These calculated values have been blurred a little, so none is exact.

Approximate r2SCAN+rVV10 | a ZrC (100) contact to single-layer HfS2 | unrelaxed work of separation | about 0.42 J/m²
For trigonal Se (10-10)/cubic BaSnO3 (100), we find the approximate r2SCAN+rVV10 work of separation to be about 0.17 J/m².
The segregation energy (from the interior of GaAs) that approximate r²SCAN assigns to interstitial Li at the GaAs/Ge(001) interface (1.55×10¹⁴ cm⁻²) is about -0.28 eV.
Going by approximate HSE, the transition level below conduction band (-1/-3) for the Ca-N pair (Ca(Zr)–N(O)) in monoclinic zirconium(IV) oxide (remark: Ca_Zr–N_O(-1) has rearranged away from the named sites; the host may rearrange around Ca_Zr–N_O(-1)) should be 3.26 eV.
With approximate r2SCAN+rVV10 with HSE06 band edges, the valence offset (film less substrate) for orthorhombic Ca2Ga2O5 (010) deposited on orthorhombic MgTi2O5 (001) is 0.3 eV.
The approximate HSE functional places the binding energy (positive if they attract) (Ca_Ga(-1) + Li_Ga(-2) → Ca_Ga–Li_Ga(-3)) for the Ca-Li pair (Ca(Ga)–Li(Ga)) in gallium mononitride at about -1.00 eV.
In the approximate HSE description of Ti migration by the interstitial mechanism in Y2O3 (Ia-3, bixbyite, charge +4) (remark: r2SCAN's barrier changed by -0.51 eV from the smaller supercell to the larger, so it may not be converged in the cell's size), the migration barrier (in all three dimensions) is 2.16 eV.
